Note: every value here is a machine-learned estimate of the named method's result; none was calculated or measured. Some random noise has been added.

For the segregation energy (final minus initial energy as the dopant leaves the semiconductor interior for the best interface site) of Gd3Si5 (AlB2 type with ordered vacancies) on Si (110) with gallium substituting for Si at the interface (remark: an idealized interface), ML-estimated DFT (r2SCAN) yields -1.2 eV.
The short answer is that the ML-estimated hybrid DFT (HSE06) pair binding energy (neutral defects, positive if bound) for Br on As's site next to interstitial Fe in CuAu-I ordered InGaAs2 (an ordered alloy) is 0.44 eV.
The binding energy E_b (neutral defects, energy cost of separating the pair) obtained with ML-estimated hybrid DFT (HSE06) for the scandium–vacancy complex (Sc_i–V_Si) in zinc-blende Si0.5Ge0.5 (F-43m, #216, ordered mixed crystal) is 3.19 eV.
ML-estimated DFT (r2SCAN) predicts the energy of segregation (dopant at the optimal interface site minus dopant in the semiconductor) for an extra boron atom between lattice sites at the interface of Ti2N on Si (001) (remark: an idealized interface) to be -3.4 eV.
Note on a complex of hydrogen on the germanium site and zinc on the germanium site in zinc-blende Si₀.₅Ge₀.₅ (chemically ordered alloy): complex binding energy (neutral pair from neutral constituents, energy cost of separating the pair) with ML-estimated hybrid DFT (HSE06) is about 0.9 eV.
The value we adopt for the ML-estimated hybrid DFT (HSE06) incremental binding energy (separate cluster and interstitial minus the combined complex, all neutral) of an interstitial tungsten atom held at the Te4V cluster in diamond cubic elemental silicon is about 0.0 eV.
Here the interface segregation energy for one oxygen atom in an interstitial position where HfAl3 (D023) meets Ge (110) (remark: an idealized interface) is given by ML-estimated DFT (r2SCAN) as -1.29 eV.
